Estimates, from a fitted model

Columns: ML-estimated ion-clamped dielectric constant; ML-estimated fundamental band gap [eV]; ML-estimated thermal conductivity [W/(m K)]; ML-estimated incompressibility [gigapascals]; ML-estimated shear modulus G [GPa]
CsZnCl₃ = 2.64 6.4 0.61 14 6.9
LaBe₂P₂ = 11.4 0.51 15.5 90 59
Pnma YGdO₃ = 4.15 5.9 2.42 150 75
C₂O₃ = 2.49 4.6 4.47 13 7.4
P6₃ Al₃NiGaS₇ = 5.4 2.1 2.17 55 28
ZnCoSe₂ = 7.0 1.8 4.98 56 23
KBr0.02Cl0.98 = 2.19 8.3 5.0 18 9
Ga2SbCl9 = 3.07 4.2 0.72 11 5.6